ML estimates for possibly hypothetical materials

When PbSnO3/SrZrO3 on KNbO3(001) is calculated with an ML model of a dielectric-dependent hybrid+SOC (remark: this method failed a lab check), the electron barrier from the first layer into the second is 1.83 eV.

We ran ML-r2SCAN on a dilute Au impurity in Sn (Fd$\bar{3}$m) and found that its heat of solution from its element is 0.58 eV.

We ran ML-r²SCAN+rVV10 on Mg$_2$TeSe (Cm) and found that its shear modulus is 15.0 GPa.

We ran ML-r²SCAN+rVV10 on RbInAl2I8 (P-3) and found that its shear modulus is 5.0 GPa.

We ran ML-r2SCAN on a Ni$_3$Mn gate electrode on a-HfO$_2$ (remark: a learned potential made the glass; this method failed a lab check) and found that its effective work function is 4.27 eV.

When the (10$\bar{1}$5) facet of Zn$_6$Hf$_8$Si$_5$Ge$_3$ (P6$_3$mc) is calculated with ML-r2SCAN, the surface energy is 1.60 J/m2.

When Al2Rh4InPt3 (P-4m2) is calculated with ML-r2SCAN, the plasma frequency is 3.91 eV.

When Pb$_3$Co$_2$Sr$_5$Se$_6$S$_4$O$_{40}$ (I$\bar{4}$) is calculated with ML-PBE0, the predicted band gap is 4.63 eV.

We ran ML-r2SCAN on Ga$_2$AlRh$_2$ (R$\bar{3}$) and found that its plasma frequency is 3.95 eV.

We ran ML-HSE06+SOC on GaAs/In$_{0.25}$Al$_{0.6875}$Ga$_{0.0625}$As, pseudomorphic on GaAs(001) (remark: this method failed a lab check) and found that its hole barrier from the first layer into the second is 0.29 eV.

When non-crystalline Se$_{85}$Si$_{10}$Ge$_5$ is calculated with an ML model of a learned potential, the density is 3.75 g/cm³.

When In$_3$NiAsPd$_3$ (Cm) is calculated with ML-r2SCAN, the predicted band gap is 0.00 eV.

When WNiPt14 (P4/mmm) is calculated with ML-r2SCAN, the bulk modulus is 270 GPa.

We ran ML-r²SCAN+rVV10 on WC(10$\bar{1}$0) grown on Zn$_2$V$_2$O$_7$(111) (remark: this method failed a lab check) and found that its work of separation is 1.21 J/m².

When SnY$_2$Li$_4$Ge$_4$Se$_{11}$ (P2$_1$/c) is calculated with ML-r²SCAN and r²SCAN+rVV10, the static permittivity is 43.3.

When C8H15N3S (P-1) is calculated with ML-r²SCAN+rVV10, the mean electron mass is 4.8 m_e.

When Zn$_2$Rh$_5$Hf (I4/mmm) is calculated with ML-r2SCAN, the shear modulus is 99 GPa.

We ran ML-r²SCAN+U on the (110) facet of MoO$_2$ (Pca2$_1$) and found that its surface energy is 1.54 J/m2.

When the (001) facet of Sc$_3$PdAg$_3$O$_8$ (Pnma) (from the bulk band edges) is calculated with ML-HSE06, the ionization energy is 5.23 eV.

When Ta6NbCo9Pd3 (R-3m) is calculated with ML-r2SCAN, the predicted band gap is 0.00 eV.

When the CaMoO$_4$(001) (scheelite type)/Co(0001) interface is calculated with ML-r²SCAN+rVV10 with HSE06 band edges, the electron barrier is 0.72 eV.

When ZrBe (Immm) is calculated with ML-r2SCAN, the plasma frequency is 3.66 eV.

We ran ML-r2SCAN on a Mo$_3$Sc gate electrode on a-ZrO$_2$ (remark: a learned potential made the glass; this method failed a lab check) and found that its effective work function is 3.71 eV.

When non-crystalline Al$_2$O$_3$-Y$_2$O$_3$ (molar ratio 56:44) is calculated with ML-r²SCAN with HSE06's shift (remark: a learned potential made the glass; this method failed a lab check), the predicted Tauc gap is 5.69 eV.

We ran ML-GW (G0W0 from r²SCAN) on WScN$_3$ (C2/c) and found that its predicted band gap is 3.16 eV.

When single-layer PtTe$_2$ supported on ZrSiSe is calculated with ML-r²SCAN+rVV10 with HSE06 band edges (remark: this method failed a lab check), the electron barrier is 0.92 eV.

When HfAl$_2$MgN$_4$ (Pmn2$_1$) is calculated with ML-r2SCAN, the electronic permittivity is 4.84.

We ran ML-r2SCAN on the (01$\bar{1}$5) facet of Th$_2$SeI$_2$ (R$\bar{3}$m) and found that its work function is 3.09 eV.

We ran ML-r2SCAN on Ba4Ca2As2P (Pc) and found that its bulk modulus is 26.5 GPa.

When amorphous Mg55As45 oxynitride with 21% N is calculated with ML-HSE06 (remark: a learned potential made the glass), the predicted gap with tail states is 3.75 eV.

We ran ML-PBEsol on WMoAl$_2$La$_2$O$_{12}$ (C2/m) and found that its bulk modulus is 142 GPa.

We ran ML-r2SCAN on Cs$_2$LiAu$_3$C$_6$N$_6$ (P6$_3$/mmc) (remark: without LO-TO splitting) and found that its top optical phonon is 2324 cm-1.